Estimates for ideal, clean interfaces

## I-4m2 KGa3(112) on Pnnm CaCl2(110)
estimated r²SCAN+rVV10 results
W_sep: 0.49 J m-2

## B2 thallium chloride (110)/tetragonal copper zinc germanium selenide (001)
estimated r²SCAN+rVV10 results
W_sep: 0.51 J m-2